# Properties predicted by machine learning for real and hypothetical materials (not simulated directly)

ML-r2SCAN meta-GGA gives the (001) surface of Y21Ti3As14Pd4 (space group P21/m) a work function of 3.0 eV.
ML-r2SCAN meta-GGA gives S9 Sc4 (space group C2/m, No. 12) a shear modulus of 29 GPa.
ML-r2SCAN meta-GGA predicts that Ba1 Ti2 Zr6 (space group C2/m, No. 12) has a bulk modulus of 58 GPa.
ML-r2SCAN meta-GGA predicts that Ag1 Cu5 Dy2 S6 (space group P-4m2, No. 115) has a formation energy of -1.0 eV/atom.
ML-r2SCAN with HSE06 band edges predicts that antisite indium on the phosphorus sublattice (In(P)) in In1 O4 P1 (space group C2/m, No. 12) (Δμ at the growth limit of lowest defect ΔH_f) (remark: further charges may be stable) has a formation energy with Fermi level in mid gap of 4.6 eV.
ML-HSE06 + SOC gives the AlxGa1−xSb (x = 0.4375)/InxAl1−xSb (x = 0.25) interface (substrate: GaSb(001)) (remark: this method failed a lab check) an electron barrier from the first layer into the second of 0.1 eV.
ML-r2SCAN meta-GGA gives a neutral copper vacancy (V(Cu)) in Cr4 Cu5 Sc2 (space group Ibam, No. 72) (Cu-rich) a formation energy of 1.2 eV.
ML-HSE06 hybrid DFT gives Ga1 Ni1 Zr1 (space group P2_1, No. 4) an estimated band gap of 0.0 eV.
ML-r2SCAN+U gives H4 V1 Zr1 (space group P2/c, No. 13) (temperature: 300 K) an isotopically pure lattice thermal conductivity of 20 W/(m K).
ML-r2SCAN with hybrid band edges predicts that amorphous Y0.6Mg0.4O1.3 on monolayer WSe2 (remark: a learned potential made the glass; this method failed a lab check) has an electron barrier of 2.6 eV.
ML-r2SCAN meta-GGA gives a pair of Ge_Tl and Tl_Ge antisite defects in Ge1 O6 Te1 Tl2 (space group R3, No. 146) (charge: 0) an energy to exchange two nearby atoms of 3.7 eV.
ML-HSE06 + SOC predicts that the ZnxCd1−xSe (x = 0.375)/In0.25Al0.5625Ga0.1875As interface (substrate: GaAs(001)) (remark: this method failed a lab check) has an electron barrier from the first layer into the second of 0.8 eV.